According to ML-DFT-r2SCAN, CuHfZn$_4$Si$_4$ (P4/mmm) has an Im ε$_{inter}$ at ħω = 0.5 eV of 58.
According to ML-r2SCAN+SOC, Li2HfS3 (C2/m) has a CB spin-splitting coefficient α of 0.0000 eV Å.